Estimates, from a fitted model

Columns: ML-estimated volume per atom [Å³]; ML-estimated bulk modulus B [gigapascals]; ML-estimated hardness [GPa]
MgFe2S4: 19.15 64 2.3
V4SiTe4: 21.7 44.9 3.4
LaIrO₃: 12.59 184 10
Na2Cr3B2O6F14: 13.32 16.6 2.0
BiAu3F12: 15.62 23.0 1.9
YCo₅Sn₃: 16.08 124 6.4
GeAs₁.₈P₀.₂O₆F₂: 13.11 39.8 4.7
Cr₃O₁₂Rb₂Te: 16.70 25.0 3.1